Estimated by a model fitted to DFT

| Compound | Space group | System | Method | Remark | Result |
|---|---|---|---|---|---|
| Hf0.5Zr0.5O2 in hafnia's polar orthorhombic form, with Hf and Zr in alternate (001) planes | - | Ga on Hf's site next to interstitial O | estimated HSE06 | shallow levels aren't counted | location of ε(+1/-1) above the valence band edge 1.3 eV |
| alpha-Al2O3 | R-3c | N replacing an O atom next to interstitial F | surrogate HSE06 | shallow levels aren't counted | 0/-1 thermodynamic level below the CBM 5.08 eV |